Estimated by a model fitted to DFT

Fd-3m TiW(110) [bcc (110)] on P6222 CrSi2(10-10) by ML-estimated r²SCAN+rVV10 (remark: this method failed a lab check: work of separation) => W<sub>sep</sub> 4.67 J m⁻²
P4/mmm CuAu(001) on P42/nmc HgI2(001) by ML-estimated r²SCAN+rVV10 (remark: this method failed a lab check: work of separation) => W<sub>sep</sub> 1.27 J m⁻²
NaHoS<sub>2</sub>(10-14)/KCl(100) by ML-estimated r²SCAN+rVV10 => W<sub>sep</sub> 0.35 J m⁻²
Cu<sub>6</sub>Sn<sub>5</sub>(001)/Cu<sub>3</sub>Sn(100) by ML-estimated r²SCAN+rVV10 => W<sub>sep</sub> 1.89 J m⁻²